# Output of a DFT surrogate for known or invented materials

* Y2CoPtAu4 (space group Pmmn, no. 59): ML-r2SCAN αs (opaque sample) 41 %
* ZnSiGeIrRu3 (space group R-3m, no. 166): ML-r2SCAN αs (opaque sample) 43 %
* Rh4Ga4Ru (space group Fmmm, no. 69): ML-r2SCAN αs (opaque sample) 44 %
* Ga5LiTe4 (space group I4/m, no. 87): ML-r2SCAN+rVV10 αs (opaque sample) 43 %
* MnPt9Cu2 (space group P4/mmm, no. 123): ML-r2SCAN αs (opaque sample) 26 %
* MnFeNi12Pd2Au2 (space group P-62m): ML-r2SCAN αs (opaque sample) 31 %
* InCu4AgPdS (space group P1, no. 1): ML-r2SCAN αs (opaque sample) 43 %
* Sc2TiCu4Si4 (space group Immm, no. 71): ML-r2SCAN αs (opaque sample) 48 %